SnHf3C [No. 63] | ML-r²SCAN (remark: without LO-TO splitting) | ω_max(Γ) 578 cm-1
Ba2Sr3O5 [Cmcm] | ML-r²SCAN (remark: without LO-TO splitting) | ω_max(Γ) 444 cm-1
Li2CeB12 [I4/mmm] | ML-r²SCAN (remark: without LO-TO splitting) | ω_max(Γ) 1314 cm-1
ordered GaSb0.5As0.5 [No. 115] | ML-r²SCAN+rVV10 (remark: without LO-TO splitting) | ω_max(Γ) 245 cm-1
RuSiO5 [No. 3] | ML-r²SCAN+rVV10 (remark: without LO-TO splitting) | ω_max(Γ) 998 cm-1
SnCu3S4 [No. 215] | ML-r²SCAN (remark: without LO-TO splitting) | ω_max(Γ) 333 cm-1
BaSi2B2Br2O13 [No. 15] | ML-r²SCAN+U (remark: without LO-TO splitting) | ω_max(Γ) 1217 cm-1
LiHCO3 [No. 2] | ML-r²SCAN+rVV10 (remark: without LO-TO splitting) | ω_max(Γ) 3274 cm-1
Nd3Si2O8Cl [Pnma] | ML-r²SCAN (remark: without LO-TO splitting) | ω_max(Γ) 1033 cm-1
CdGa4As4Se [R3m] | ML-r²SCAN (remark: without LO-TO splitting) | ω_max(Γ) 275 cm-1
LiAg2PTe4 [No. 82] | ML-r²SCAN+rVV10 (remark: without LO-TO splitting) | ω_max(Γ) 363 cm-1
Sr4SiP4 [P42/nmc] | ML-r²SCAN+rVV10 (remark: without LO-TO splitting) | ω_max(Γ) 435 cm-1
CuZn2P2O8 [No. 15] | ML-r²SCAN+U (remark: without LO-TO splitting) | ω_max(Γ) 1144 cm-1
InIrF6 [No. 148] | ML-r²SCAN (remark: without LO-TO splitting) | ω_max(Γ) 607 cm-1
PtGd2CaO5 [No. 127] | ML-r²SCAN (remark: without LO-TO splitting) | ω_max(Γ) 719 cm-1
Al2CuNdLa2O9 [No. 13] | ML-r²SCAN (remark: without LO-TO splitting) | ω_max(Γ) 748 cm-1
Al2BaN2 [No. 194] | ML-r²SCAN (remark: without LO-TO splitting) | ω_max(Γ) 666 cm-1
Co2Lu [No. 227] | ML-r²SCAN (remark: without LO-TO splitting) | ω_max(Γ) 256 cm-1
Ir2SiO7 [No. 3] | ML-PBEsol+U (remark: without LO-TO splitting) | ω_max(Γ) 855 cm-1
Ta8S7N8O [P21/c] | ML-HSE06 (remark: without LO-TO splitting) | ω_max(Γ) 893 cm-1
Y12Al7As [I4/mcm] | ML-r²SCAN (remark: without LO-TO splitting) | ω_max(Γ) 303 cm-1
Cd2ZnSe3 [Imm2] | ML-r²SCAN+rVV10 (remark: without LO-TO splitting) | ω_max(Γ) 213 cm-1
Cu4Zn3SrO8 [No. 123] | ML-PBEsol+U (remark: without LO-TO splitting) | ω_max(Γ) 636 cm-1
ZrLa2K2O6 [No. 63] | ML-r²SCAN (remark: without LO-TO splitting) | ω_max(Γ) 654 cm-1